Estimates, from a fitted model

# ML-estimated highest phonon frequency [THz]; ML-estimated bulk modulus B [GPa]
Na2IrBr6, 7.18, 15.1
Sr₂MnSeO₆, 23.2, 119
TlIrO₄, 21.0, 179
NbC₀.₉₂₀₅Os₀.₀₄₈₅, 18.8, 288
Cs₃LiCr₂O₈, 28.5, 25.7
Na₃Nd₃Gd₂Ir₂O₁₃, 20.8, 111
H₅Br₃C₅Pb, 97.0, 11.2
Ge₀.₉Te₀.₁VO₄ [No. 109], 25.9, 201
IrCrS3 [Pnma], 12.6, 111
Pt₃Ce, 5.13, 171
SbF5, 22.3, 14.2
Cl2GeO3Zn2, 25.6, 45.0
MnHS₂, 52.6, 34.6
RbHgI₂, 4.40, 12.2
CuCoC₂, 31.4, 177
Gd₂MgO₄, 18.8, 134
N₀.₈₃O₀.₁₅Sc₀.₇₃V₀.₂₇, 21.1, 188
LaGa₃B₄O₁₂ [No. 155], 40.0, 168
LuScO₃ (lutetium scandium oxide), 20.0, 178
Ho₂CrPO₇, 31.2, 170
Tm₃GaSi, 9.08, 77
MgPdI₆, 8.34, 12.3
CdYb₂O₄, 18.3, 139
SrGaGeH [No. 156], 34.3, 49.9
La₂Zn₃Sn₂O₁₀, 21.2, 146